# Values estimated by a neural network for materials that may not exist (not first-principles results)

When TbSb₅OsPt [Cc] is calculated with ML-DFT (r2SCAN), the conduction-band effective mass is 0.44 m_0.
We ran ML-r2SCAN+U on Al₂MnLu₂O₇ [Cmcm] and found that its conduction-band effective mass is 0.45 m_0.
We ran ML-DFT (r2SCAN) on CaCO₃ [Pnma] and found that its conduction-band effective mass is 1.34 m_0.
When Th₂NaN₃ [Immm] is calculated with ML-DFT (r2SCAN), the conduction-band effective mass is 0.54 m_0.